Ge3 Mg1 Rh2 Sr2 (Amm2, orthorhombic) was studied in ML-r2SCAN, where its ħω_p (max) equals 3.8 eV.